Machine-learning estimates, not calculations

| Formula | Method | Remark | Work of separation W_sep [J/m²] |
|---|---|---|---|
| PuBr3-type DyCl3(010)/tetragonal Rb2HgO2(101) | ML-estimated r²SCAN+rVV10 | - | 0.25 |
| cubic MgPd(100)/orthorhombic LiC(011) | ML-estimated r²SCAN+rVV10 | this method failed a lab check: work of separation | 1.72 |
| cubic Nb3Al2C(110)/trigonal NiTe2(0001) | ML-estimated r²SCAN+rVV10 | - | 1.83 |
| anti-ThCr2Si2-type La2BiO2(103)/cubic TlBr(110) | ML-estimated r²SCAN+rVV10 | this method failed a lab check: work of separation | 0.65 |
| I4/m Ti5Te4(100) on P6/mmm TaB2(10-12) | ML-estimated r²SCAN+rVV10 | - | 1.42 |
| perovskite GdScO3(100)/rhombohedral LaAlO3(11-20) | ML-estimated r²SCAN+rVV10 | - | 3.48 |
| orthorhombic PdGe(111)/CsCl-type NdHg(110) | ML-estimated r²SCAN+rVV10 | - | 2.34 |
| P63/mmc Ru(10-10) on Pm-3m MgPd(100) | ML-estimated r²SCAN+rVV10 | - | 3.59 |
| P-6m2 WN(10-10) on R-3m NaErS2(0001) | ML-estimated r²SCAN+rVV10 | this method failed a lab check: work of separation | 0.4 |
| Fm-3m ErAs(100) on Fm-3m Co2MnSi(211) | ML-estimated r²SCAN+rVV10 | - | 2.35 |
| P63/mmc Ti2GaC(10-10) on P6222 CrSi2(10-10) | ML-estimated r²SCAN+rVV10 | this method failed a lab check: work of separation | 3.77 |
| Co(0001)/Li-terminated γ-LiAlO2-structured LiAlO2(101) interface | ML-estimated r²SCAN+rVV10 | this method failed a lab check: a work of adhesion's change between two substrates | 0.84 |
| P21/m TaSe3(10-1) on P-3m1 Li2CeP2(0001) | ML-estimated r²SCAN+rVV10 | this method failed a lab check: work of separation | 0.36 |
| orthorhombic K2PtS2(011)/tetragonal BaS3(100) | ML-estimated r²SCAN+rVV10 | - | 0.37 |
| fcc Pd(100)/monoclinic Hf2Te(001) | ML-estimated r²SCAN+rVV10 | - | 2.85 |
| tetragonal Na2HgO2(001)/tetragonal SnO2(110) | ML-estimated r²SCAN+rVV10 | - | 0.64 |
| Pm-3m TlCl(110) on F-43m CuI(110) | ML-estimated r²SCAN+rVV10 | - | 0.29 |
| R-3m GaGeTe(0001) on R-3m RbNdO2(0001) | ML-estimated r²SCAN+rVV10 | - | 0.26 |
| rhombohedral GaF3(0001)/hexagonal LaSeF(0001) | ML-estimated r²SCAN+rVV10 | - | 1.49 |
| Pm-3m TiRu(100) on I4/m Ba2CaWO6(110) | ML-estimated r²SCAN+rVV10 | this method failed a lab check: work of separation | 3.27 |
| cubic NdB6(111)/C15 LuIr2(111) | ML-estimated r²SCAN+rVV10 | - | 3.19 |
| cubic LaB6(111)/trigonal Ta2C(01-11) | ML-estimated r²SCAN+rVV10 | - | 2.42 |
| trigonal BaMg2P2(10-11)/c-BN(110) | ML-estimated r²SCAN+rVV10 | - | 0.66 |
| P63/mmc Ti2GaN(0001) on F-43m ZnSe(111)A | ML-estimated r²SCAN+rVV10 | this method failed a lab check: work of separation | 2.33 |
| hexagonal ScB2(0001)/rhombohedral RbErS2(0001) | ML-estimated r²SCAN+rVV10 | this method failed a lab check: work of separation | 0.57 |
| tetragonal YSi2(001)/orthorhombic Nb2C(100) | ML-estimated r²SCAN+rVV10 | - | 3.38 |
| cubic SrMg(111)/hexagonal perovskite Ba5Nb4O15(0001) | ML-estimated r²SCAN+rVV10 | this method failed a lab check: work of separation | 2.17 |
| cubic Mo3Ge(100)/tetragonal SnO2(100) | ML-estimated r²SCAN+rVV10 | this method failed a lab check: work of separation | 2.59 |
| orthorhombic Ba2ZnBi2(011)/rhombohedral RbSmS2(0001) | ML-estimated r²SCAN+rVV10 | - | 0.31 |
| hexagonal NbN(10-11)/hexagonal Si3N4(10-10) | ML-estimated r²SCAN+rVV10 | this method failed a lab check: work of separation | 4.26 |
| rhombohedral Sr2NI(10-14)/rhombohedral RbYS2(10-14) | ML-estimated r²SCAN+rVV10 | - | 1.02 |
| Fd-3m LaPt2(111) on Pnma IrSi(010) | ML-estimated r²SCAN+rVV10 | - | 3.33 |